Estimated by a model fitted to DFT

[estimated r2SCAN+rVV10] I41/a ZrGeO4(112) on P-6m2 InSe(0001): work of separation = 0.3 J/m²
[estimated r2SCAN+rVV10] film of fcc Pd(111) on cubic Fe₄N(100): work of separation = 4.86 J/m²